Machine-learning estimates, not calculations

Q: What does surrogate HSE06 give for a defect pair of Na at an interstitial site and In on the Hf site in monoclinic hafnium oxide (space group P2_1/c, no. 14)?
A: The association energy for In_Hf× + Na_i• -> (In_Hf-Na_i)• (energy released on pairing) is 0.27 eV.

Q: What does surrogate HSE06 give for Ge on Si's site next to interstitial Be in 4H-SiC (space group P63mc)?
A: The association energy for Ge_Si× + Be_i× -> (Ge_Si-Be_i)× (energy released on pairing) is 0.03 eV.